{"compound": "La3Ga3Si2", "space_group": "Cmcm", "method": "ML-r²SCAN", "cell volume per atom [Å^3/atom]": 24.1}
{"compound": "Cu3TaSe3S", "space_group": "R3m", "method": "ML-r²SCAN", "energy-harvesting figure of merit FOM_max [GPa]": 0.42}